Predictions of a model fitted to DFT for possibly hypothetical materials

[ML-DFT-r2SCAN] DyHf4Hg5 in Cmmm: small-sphere absorption in water over the 400–700 nm range = 14.4 μm²/μm³
[ML-DFT-r2SCAN] La2Pd7ZnP3 in I-4m2: small-sphere absorption in water over the 400–700 nm range = 17.8 μm²/μm³